Machine-learning estimates, not calculations

I4/mmm VNi3(101) on P63/mmc MoSe2(0001) was studied in ML-r2SCAN+rVV10 (remark: this method failed a lab check: work of separation), where its separation work equals 1.69 J/m2.

a film of NaAlF4(010) (Cmcm) on Na3OCl(110) (Pm-3m) was studied in ML-r2SCAN+rVV10, where its separation work equals 0.59 J/m2.

Within ML-r2SCAN+rVV10, a film of TbAs(100) (Fm-3m) on NaErS2(0001) (R-3m) (remark: this method failed a lab check: work of separation) is found to have a separation work of 0.72 J/m2.

Within ML-r2SCAN+rVV10, Fm-3m NaH(100) on I4/mcm BaTe2(112) is found to have a separation work of 0.37 J/m2.

Within ML-r2SCAN+rVV10, Fm-3m SrSe(100) on P63/mmc WSe2(0001) is found to have a separation work of 0.32 J/m2.

Within ML-r2SCAN+rVV10, a film of Sb(0001) (R-3m) on Ru2B3(10-10) (P63/mmc) is found to have a separation work of 1.36 J/m2.

P-31m Ta2N(10-10) on R-3m KTbS2(10-14) was studied in ML-r2SCAN+rVV10 (remark: this method failed a lab check: work of separation), where its separation work equals 1.67 J/m2.

Within ML-r2SCAN+rVV10, a film of CsAu(100) (Pm-3m) on ZnAl2O4(100) (Fd-3m) is found to have a separation work of 1.75 J/m2.

Within ML-r2SCAN+rVV10, a film of HfB2(11-20) (P6/mmm) on Si2N2O(110) (Cmc21) (remark: this method failed a lab check: work of separation) is found to have a separation work of 2.65 J/m2.

Fm-3m Ni(110) on R-3m BaTiF6(10-10) was studied in ML-r2SCAN+rVV10 (remark: this method failed a lab check: work of separation), where its separation work equals 0.59 J/m2.

Within ML-r2SCAN+rVV10, NiAl(110) on a TaN-terminated ε-TaN-type TaN(0001) substrate (remark: this method has passed no lab check, and failed one on pairs that react) is found to have an ideal work of separation (W_sep) of 2.24 J/m2.

Within ML-r2SCAN+rVV10, a film of K2PtCl4(001) (P4/mmm) on ScTaO4(11-1) (P2/c) is found to have a separation work of 0.26 J/m2.

Within ML-r2SCAN+rVV10, a film of KErS2(0001) (R-3m) on ZrO2(111) (Fm-3m) is found to have a separation work of 0.23 J/m2.

Within ML-r2SCAN+rVV10, a film of RuB2(001) (Pmmn) on Si(110) (Fd-3m) (remark: this method failed a lab check: work of separation) is found to have a separation work of 3.23 J/m2.

Within ML-r2SCAN+rVV10, a film of Tc(0001) (P63/mmc) on BaMoO4(001) (I41/a) (remark: this method failed a lab check: work of separation) is found to have a separation work of 1.17 J/m2.

Within ML-r2SCAN+rVV10, a film of Zr9S2(001) (I41/amd) on CdUO4(010) (Cmmm) (remark: this method failed a lab check: work of separation) is found to have a separation work of 3.41 J/m2.